This document contains no calculations or measurements, only machine-learned estimates of what each named method would give. Some random noise has been added.

Here the relaxed film-substrate work of separation for the Ru(0001)/ZrC(110) (rock salt type) stack with P at 1/2 monolayer coverage between the layers (remark: this method has passed no lab check, and failed one on pairs that react) is given by ML-estimated r2SCAN+rVV10 as 3.3 J/m^2.
Estimated pair binding energy for neutral pair from neutral constituents (positive = bound) for a Cl–F defect pair (Cl_i–F_O) in rutile SnO2 (P42/mnm, No. 136) (ML-estimated HSE06): about 1.8 eV.
Here the binding energy (positive if they attract) (between neutral defects) for the nickel-lithium pair (Ni$_\text{i}$–Li$_\text{i}$) in zinc blende GaAs is given by ML-estimated HSE06 as 1.0 eV.
The ML-estimated HSE06 data give the binding energy (positive means attraction) for neutral pair from neutral constituents for a Sc–Sb defect pair (Sc_{i}–Sb_{O}) in θ-aluminium oxide (C2/m) as 3.95 eV.
We consider the 1NN complex of one Mn atom adsorbed on the sheet with an extra Nb atom on the monolayer in MoSe2 monolayer, for which the ML-estimated HSE06 neutral-state binding energy is about 1.5 eV.
For a Ni atom occupying a Sn lattice site adjacent to an Au atom occupying a Sn lattice site in rutile stannic oxide, the Eb (neutral defects, energy released on pairing) expected from ML-estimated HSE06 is 0.7 eV.
The ML-estimated r²SCAN bulk-to-interface segregation energy for an interface between Pt2Ga3 and Ge(001) containing Ga at a site normally held by Ge (remark: an idealized interface) is -0.5 eV.
In the ML-estimated r²SCAN description of the Se-on-Si substitution at the interface of SiGe(001) with an overlayer of a-SrO (remark: an idealized interface; a learned potential made the glass), the dopant segregation energy (positive if the dopant prefers the semiconductor interior to every interface site) is -0.99 eV.
Density functional theory with ML-estimated HSE06 puts the binding energy of the complex for neutral pair from neutral constituents (positive if bound) for strontium at the gallium position next to a boron interstitial in 3C-gallium phosphide at 2.46 eV.
For a single Zn3V defect in silicon-I after capturing C at an interstitial site (remark: all defects neutral), ML-estimated HSE06 gives the interstitial-to-cluster binding energy as about 3.5 eV.
At the ML-estimated r²SCAN level, the relaxed work of separation (impurity left on the energetically preferred surface) for Ta(110) on ZrO2-terminated BaZrO3(001) (cubic perovskite type) with 10.0 atoms of H per square nanometre trapped beneath the film (remark: not checked against measurements) is 0.8 J/m^2.
The predicted overall cluster binding energy (all species neutral, positive when more stable than the fully separated parts) for a vacancy whose nearest neighbours include one Se and two Zn in diamond cubic Si (Fd-3m), using ML-estimated HSE06, is 6.1 eV.
With the ML-estimated r²SCAN functional, the segregation energy (best interface site versus semiconductor bulk, negative values favour pile-up) for one Na atom in an interstitial position at the plane of contact between Sc3Si5 and SiGe(001) (remark: an idealized interface) works out to -1.25 eV.
